Values estimated by a neural network (not simulated directly).

With ML-r2SCAN with HSE06's shift, we obtain for non-crystalline magnesium aluminum zirconium oxide (Al/(Mg+Al+Zr) = 0.4, Zr/(Mg+Al+Zr) = 0.19) (remark: a learned potential made the glass; this method failed a lab check) a predicted Tauc gap of 5.48 eV.